Machine-learning estimates, not calculations

* monoclinic HfO2, iron atom at an interstitial site beside yttrium on the hafnium site: ML-estimated HSE06 binding energy (positive if they attract) (Y_Hf(-1) + Fe_i(-1) → Y_Hf–Fe_i(-2)) 0.05 eV
* m-ZrO2, first-neighbour pair formed by substitutional Be on the Zr site and Ba substituting for Zr: estimated HSE06 E_B (neutral) 2.4 eV
* 4H-SiC, P at a site normally held by Si and a single Si vacancy side by side: estimated HSE06 E_B (neutral) 2.51 eV
* sapphire (Al2O3), nearest-neighbour configuration of Mo substituting for Al and Hf substituting for Al: estimated HSE06 binding energy (positive if they attract) (Fermi level at mid-gap) 0.08 eV
* α-GaN, C on N's site next to interstitial N: estimated HSE06 binding energy (positive if they attract) (Fermi level at the valence band's top) 3.4 eV